Estimates, from a fitted model

# ML-estimated band gap [electron volts]; ML-estimated mean atomic volume [Å³]; ML-estimated Debye temperature Θ_D [kelvins]; ML-estimated enthalpy of formation [eV atom⁻¹]
Mo0.73W0.27S2 | 1.99, 17.71, 296, -1.0
Na3SrTaCO7 | 4.54, 13.29, 361, -2.5
BaAg2GeTe4 | 0.93, 31.6, 146, -0.60
Li0.9Cu1.1CdSnS4 | 1.70, 21.7, 275, -0.74
InBiS3 | 1.39, 23.6, 213, -0.52
CsBr0.6I0.4O2F2 | 4.16, 20.0, 156, -1.3
Mg0.27Ga1.73O3 | 5.12, 10.63, 556, -2.4
orthorhombic Sb1.95Cu0.05S3 [Pnma] | 1.60, 24.4, 215, -0.28